Learned estimates of DFT results

SrPr2PdPt2O10 (space group P-1) / ML-DFT (r2SCAN) / r2SCAN-calculated ε_inf 8.1
Ba8V7O22 (space group C2/m, monoclinic), (31-3) surface plane / ML-DFT (r2SCAN) / γ_surf 0.79 J/m²
rock-salt potassium fluoride (100)/rhombohedral CuRhO2 (01-12) / ML-r2SCAN+rVV10 (remark: this method failed a lab check) / separation work 0.67 J/m²
Cu2Co3Mn3O16 (space group Cm, monoclinic), V_{O} migration, ion charge: -2, path: the easiest / ML-HSE06 on a learned potential's paths / diffusion barrier 1.18 eV
Y5Mg24 (space group I-43m, cubic), interchange of one Y atom and one Mg atom, charge: 0 / ML-DFT (r2SCAN) / total energy change on exchanging the positions of two nearby atoms 0.76 eV
zinc (10-10)/ML WSSe (S side down) contact / ML-r2SCAN+rVV10 / ideal work of separation (unrelaxed) 0.42 J/m²
K4Ba2Al5Cu3F29 (space group P1, triclinic) / ML-hybrid DFT (HSE06) / predicted band-gap energy 4.89 eV
vanadium diselenide/ML molybdenum diselenide contact / ML-r2SCAN+rVV10 with HSE06 band edges (remark: this method failed a lab check) / Ec − EF at the interface 1.28 eV
AlGaAs (50% Al)/AlAsP (43.75% P) heterostructure, strained to GaAs (001) / ML-HSE06 + SOC (remark: this method failed a lab check) / hole barrier from Al0.5Ga0.5As into AlAs0.5625P0.4375 0.45 eV
Cmce KO(010) on I-42d ZnGeP2(101) / ML-r2SCAN+rVV10 with HSE06 band edges / hole barrier from KO into ZnGeP2 -0.52 eV
AlAsP (18.75% P)/Al0.125Ga0.875As0.9375P0.0625 heterostructure, strained to GaP0.9375Sb0.0625 (001) / ML-HSE06 + SOC (remark: this method failed a lab check) / hole barrier from AlAs0.8125P0.1875 into Al0.125Ga0.875As0.9375P0.0625 -0.60 eV
fcc gold (110)/monoclinic NdCuS2 (001) Schottky contact / ML-r2SCAN+rVV10 with HSE06 band edges (remark: this method failed a lab check; 4f levels left out) / Ec − EF at the interface 0.95 eV
YHf5ScNi3Ir2 (space group P31m, trigonal) / ML-DFT (r2SCAN) / B0 136 GPa
ZnCd4Ge2Te4Se3 (space group P3m1, trigonal) / ML-DD-RSH-CAM with spin-orbit coupling / predicted band-gap energy 1.22 eV
a-SiO2/a-HfO2 (Tl oxide layer, 3.6×10¹⁴ cations cm⁻²) / ML-DFT (r2SCAN) (remark: a learned potential made the glass; this method failed a lab check; the HfO2 is largely crystalline) / ΔVt -1.157 V
In0.0625Al0.9375As0.3125Sb0.6875/In0.8125Al0.1875As0.125P0.5625Sb0.3125 heterostructure, strained to InP (001) / ML-HSE06 + SOC (remark: this method failed a lab check) / hole barrier from In0.0625Al0.9375As0.3125Sb0.6875 into In0.8125Al0.1875As0.125P0.5625Sb0.3125 0.06 eV
Sc3Ge2 (space group P21/c) / ML-r2SCAN, from the Fermi surface / average plasma frequency ωp 1.60 eV
palladium (110)/ML molybdenum diselenide contact / ML-r2SCAN+rVV10 with HSE06 band edges (remark: this method failed a lab check) / Ec − EF at the interface 0.97 eV
copper aluminum ditelluride (space group I-42d, tetragonal), nitrogen substituting for tellurium (NTe) / ML-r2SCAN+rVV10 with HSE06 band edges (remark: further charges may be stable) / acceptor ionization energy (0/1−) 0.05 eV
amorphous Si32P28Al22B18 oxide / ML-r2SCAN with HSE06's shift (remark: a learned potential made the glass; this method failed a lab check) / predicted optical band gap (Tauc) 7.49 eV
Ba3AuSi2O8 (space group C2/m, monoclinic) / ML-DFT (r2SCAN) / hole effective mass mp* 4.2 m₀
Y3CuCo2 (space group P-3m1, trigonal) / ML-r2SCAN+rVV10 / B0 77 GPa
amorphous hafnium oxide covered by Re3Mo / ML-DFT (r2SCAN) (remark: a learned potential made the glass) / work of separation W_sep without relaxation 2.83 J/m²
melt-quenched amorphous WO3–SnO2 (57 mol% WO3, 43 mol% SnO2) / ML-r2SCAN+rVV10 (remark: a learned potential made the glass) / material density 6.01 g/cm^3